Estimated by a model fitted to DFT

With estimated r2SCAN meta-GGA, we obtain for interstitial bismuth diffusion in α-quartz O2Si (+1 charge state) a migration barrier of 0.48 eV.
With estimated HSE06 hybrid DFT, we obtain for Sc on Si's site next to interstitial Co in diamond cubic Si [Fd-3m] a binding energy (positive if they attract) (Sc_Si(0) + Co_i(+1) → Sc_Si–Co_i(+1)) of 0.66 eV.
With estimated HSE06 hybrid DFT, we obtain for the (P_In + Sn_In) complex in GaInO4Zn [P2/m] (alloy with ordered site occupancy) a binding energy (positive if they attract) (Fermi level at mid-gap) of -0.48 eV.
Calculations on the (Be_C + K_i) complex in C [Fd-3m] with ML-predicted HSE06 hybrid DFT yield a binding energy (positive if they attract) (Be_C(0) + K_i(+1) → Be_C–K_i(+1)) of 2.2 eV.
With estimated r2SCAN meta-GGA, we obtain for interstitial platinum diffusion in rutile GeO2 (neutral) a migration barrier of 0.82 eV.
Calculations on interstitial tin diffusion in tetragonal O2Zr (+2 charge state) with ML-estimated r2SCAN meta-GGA yield a migration barrier of 1.75 eV.
Calculations on the (Be_i + Mn_i) complex in β-N4Si3 with surrogate HSE06 hybrid DFT (remark: shallow levels aren't counted) yield a transition level above valence band (+1/0) of 3.59 eV.
With ML-predicted HSE06 hybrid DFT, we obtain for the (Li_In + V_O) complex in bixbyite In2O3 a binding energy (positive if they attract) (Li_In(-2) + v_O(+2) → Li_In–v_O(0)) of 2.26 eV.
With ML-predicted HSE06 hybrid DFT, we obtain for the (Nb_Al + Sn_Al) complex in α-Al2O3 a binding energy (positive if they attract) (Nb_Al(-1) + Sn_Al(-1) → Nb_Al–Sn_Al(-2)) of 0.54 eV.
Calculations on the complex formed by a B-on-Zn substitution and a Zn vacancy in ZnTe [F$\bar{4}$3m] with ML-predicted HSE06 hybrid DFT yield a binding energy (positive if they attract) (between neutral defects) of 2.49 eV.
Calculations on the (In_Hf + O_i) complex in monoclinic HfO2 [P21/c] with ML-predicted HSE06 hybrid DFT yield a binding energy (positive if they attract) (Fermi level at mid-gap) of -0.25 eV.
Calculations on the (La_Hf + Nb_Si) complex in hafnon (HfO4Si) with ML-predicted HSE06 hybrid DFT (remark: shallow levels aren't counted) yield a transition level above valence band (+1/0) of 0.22 eV.